Surrogate-model predictions

Within ML-HSE06, a Cu atom occupying a Sn site next to Nb in place of one Sn atom in rutile SnO2 (space group P42/mnm) is found to have a neutral binding energy of 2.94 eV.
Within ML-HSE06, lanthanum at a zinc site paired with the sulfur vacancy in sphalerite (ZnS) is found to have a binding energy when E_F lies at the valence band's top of -0.34 eV.
Within ML-predicted HSE06, a complex of P at a Si site and Se on the Si site in 4H-SiC is found to have a binding energy of the +2 complex of -0.31 eV.
The first-neighbour pair formed by an extra C atom between lattice sites and an extra Li atom between lattice sites in Si-I was studied in surrogate HSE06, where its binding energy for C_i(-1) + Li_i(+1) → C_i–Li_i(0) equals 1.21 eV.
Within ML-estimated HSE06, a vacant O site beside Y substituting for In in InGaZnO4 (space group P2/m) (an ordered alloy) is found to have a binding energy when E_F lies at the valence band's top of -0.11 eV.
Within ML-HSE06, the 1NN complex of Y at a site normally held by In with a single Fe interstitial in zinc-blende InP (space group F-43m) is found to have a complex binding energy for total charge +1 of 0.17 eV.
The As_N-Na_i complex in wurtzite GaN was studied in ML-estimated HSE06, where its binding energy (positive if they attract) (As_N(0) + Na_i(+1) → As_N–Na_i(+1)) equals 0.26 eV.
Sc replacing a Zn atom beside an Al_Zn substitution in wurtzite ZnO was studied in ML-estimated HSE06, where its binding energy for Al_Zn(+1) + Sc_Zn(+1) → Al_Zn–Sc_Zn(+2) equals -0.45 eV.
Within estimated HSE06, As on Ge's site next to P on Ge's site in zinc-blende SiGe (space group F-43m) (an ordered alloy) is found to have an energy gain upon As_Ge(+1) + P_Ge(+1) + 2 e⁻ → As_Ge–P_Ge(0) of 0.02 eV.
H at an interstitial site and the Be_Mo substitutional defect side by side in bulk 2H-MoS2 was studied in ML-estimated HSE06, where its binding energy (positive if they attract) (Be_Mo(-2) + H_i(0) → Be_Mo–H_i(-2)) equals 1.76 eV.
The Si_O-F_i pair in polar orthorhombic HfO2 (space group Pca21) was studied in ML-predicted HSE06, where its association energy for Si_O(+4) + F_i(-1) → Si_O–F_i(+3) equals 2.23 eV.
An extra F atom between lattice sites and one Li atom in place of a host Zr atom on neighbouring sites in monoclinic ZrO2 was studied in estimated HSE06, where its charge-neutral pair binding energy equals -0.63 eV.
The As_i defect directly beside the N-on-As substitution in CuAu-type InGaAs2 (an ordered alloy) was studied in ML-predicted HSE06, where its binding energy with the Fermi level at mid-gap equals 0.81 eV.
Within surrogate HSE06, the first-neighbour pair formed by the B interstitial and an extra Cr atom between lattice sites in cubic BN is found to have a binding energy (positive if they attract) (B_i(0) + Cr_i(0) → B_i–Cr_i(0)) of 3.51 eV.
Within estimated HSE06, a complex of S on the O sublattice and substitutional S on the O site at nearest-neighbour separation in bixbyite In2O3 is found to have a pair binding energy at total charge 0 of 0.21 eV.
Within surrogate HSE06, F on C's site next to S on C's site in cubic diamond (C) is found to have a binding energy, neutral complex from neutral partners of 6.99 eV.
Within ML-estimated HSE06, Be substituting for Zr next to a Ta_Hf substitution in HfZrO4 (space group Pc) (an ordered alloy) is found to have a fixed-charge binding energy (q = -3) of 0.02 eV.
Within ML-HSE06, a complex of Y occupying one Hf site and S on the O sublattice at nearest-neighbour separation in hafnon, HfSiO4 is found to have a fixed-charge binding energy for S_O(+4) + Y_Hf(0) → S_O–Y_Hf(+4) of 1.47 eV.
Within ML-HSE06, a complex of the F_i defect and one Cu atom in place of a host Ga atom at nearest-neighbour separation in zinc-blende GaAs is found to have a binding energy (positive if they attract) (between neutral defects) of 0.73 eV.
The Mo_Y substitutional defect and the Si-on-O substitution side by side in bixbyite Y2O3 was studied in ML-predicted HSE06, where its energy released by the reaction Mo_Y(-1) + Si_O(-2) → Mo_Y–Si_O(-3) equals 1.27 eV.
Within ML-predicted HSE06, Zn at a site normally held by Al and the Mg-on-La substitution on neighbouring sites in rhombohedral perovskite LaAlO3 is found to have an energy released by the reaction Mg_La(-1) + Zn_Al(-1) → Mg_La–Zn_Al(-2) of 0.01 eV.
A nearest-neighbor pair of S in place of one O atom and Ga substituting for Sn in litharge-type SnO was studied in ML-predicted HSE06, where its binding energy (attraction positive) for Ga_Sn(-1) + S_O(0) → Ga_Sn–S_O(-1) equals 0.21 eV.
Sb occupying one W site as a nearest neighbour of the F-on-Se substitution in 2H-WSe2 was studied in estimated HSE06, where its Fermi-level-dependent binding energy at mid-gap equals 0.93 eV.
Within surrogate HSE06, Lu on Ti's site next to Sn on Sr's site in tetragonal SrTiO3 is found to have a binding energy associated with Lu_Ti(-1) + Sn_Sr(+2) → Lu_Ti–Sn_Sr(+1) of 0.17 eV.
Cd on Ce's site next to P on O's site in fluorite CeO2 was studied in surrogate HSE06, where its stabilization energy of the pair in Cd_Ce(-2) + P_O(+3) → Cd_Ce–P_O(+1) equals 2.44 eV.
Within ML-estimated HSE06, I on the Te site beside an Al_Cd substitution in zinc-blende CdTe is found to have a binding energy (Fermi level at mid-gap) of -0.35 eV.
A complex of a vacancy left by a missing Al atom and an interstitial C atom at nearest-neighbour separation in theta-Al2O3 (space group C2/m) was studied in ML-HSE06, where its pair binding energy at total charge +2 equals 4.77 eV.
A nearest-neighbor pair of hafnium substituting for gallium and barium on the gallium site in beta-Ga2O3 (space group C2/m) was studied in ML-predicted HSE06, where its energy gain upon Ba_Ga(-1) + Hf_Ga(+1) → Ba_Ga–Hf_Ga(0) equals 0.53 eV.
One H atom in an interstitial position and P substituting for O side by side in rock-salt MgO was studied in ML-predicted HSE06, where its fixed-charge binding energy (q = 0) equals 2.28 eV.
Within ML-HSE06, the first-neighbour pair formed by one C atom in place of a host O atom and substitutional F on the O site in A-La2O3 is found to have an energy lowering upon pairing, C_O(+2) + F_O(+1) → C_O–F_O(+3) of -0.18 eV.
Within ML-HSE06, the first-neighbour pair formed by N occupying one O site and an interstitial Co atom in rutile GeO2 (space group P42/mnm) is found to have an energy lowering upon pairing, N_O(0) + Co_i(+3) → N_O–Co_i(+3) of 0.61 eV.
A single Br atom replacing As and Si on the As sublattice on neighbouring sites in zinc-blende BAs was studied in ML-estimated HSE06, where its binding energy of the neutral pair equals 1.84 eV.